Estimates, from a fitted model

Re: ML-estimated bandgap of Tl0.9Ag0.1InSe2
It's 1.74 eV.
Re: ML-estimated bandgap of K2As (Pnma)
It's 1.07 eV.
Re: ML-estimated bandgap of Ag3Sb0.8As0.2S3
It's 2.22 eV.
Re: ML-estimated bandgap of CdGa1.2Al0.8S4
It's 3.45 eV.
Re: ML-estimated bandgap of CaAlBO3F2
It's 8.06 eV.
Re: ML-estimated bandgap of ZrW2O7.36Be0.64
It's 1.04 eV.
Re: ML-estimated bandgap of TaHN2 (P2_12_12_1)
It's 2.50 eV.
Re: ML-estimated bandgap of YZrAgSe4
It's 1.09 eV.
Re: ML-estimated bandgap of NdCdAsO
It's 1.57 eV.
Re: ML-estimated bandgap of Ag2S4HgSn
It's 1.28 eV.
Re: ML-estimated bandgap of Ga8La3.48Se11.52 (C2/c)
It's 2.01 eV.
Re: ML-estimated bandgap of Cu2Lu2Nd4O19Ti4
It's 2.08 eV.
Re: ML-estimated bandgap of Rb2P3BiS10
It's 2.45 eV.
Re: ML-estimated bandgap of LiAl0.08In0.92Se2
It's 2.76 eV.
Re: ML-estimated bandgap of AgSm0.94Zr0.06O2
It's 2.50 eV.
Re: ML-estimated bandgap of AlI3O9
It's 4.21 eV.